Hint: ScAgS2 has an ML-estimated fundamental gap of 2.1 eV.

Product: Ba2HgS3
ML-estimated forbidden gap: 2.84 eV

GdH2PO5 exhibits an ML-estimated band gap E_g of 6.85 electron volts.

For comparison, Ba1.92Pb0.08Sb2O7 has an ML-estimated energy gap of 3.17 eV.

The ML-estimated bandgap of In0.95Hg0.1Sb0.9Te0.05 is 0.08 electronvolts.

Room-temperature ML-estimated band gap of SiTl2I6O18: 3.07 electron volts

Slide 4: Pr4Ti(SeO)4 at a glance
ML-estimated band gap: 0.63 electron volts

Hg10Ge16(B2Se17)3 has an ML-estimated band gap that is 2.0 eV.